Neural-network predictions for real and hypothetical materials

With ML-r2SCAN shifted to the HSE06 gap, we obtain for KEuTi2O6 (space group C2/c) a refractive index n (λ → ∞) of 1.82.
Calculations on BiScCl6 (space group R3) with ML-r2SCAN shifted to the HSE06 gap yield a refractive index n (λ → ∞) of 1.95.